{"formula": "HfMg2ScIn2GePd", "sg": "Pnma", "xc": "ML-r2SCAN meta-GGA", "predicted band gap [eV]": 0.0}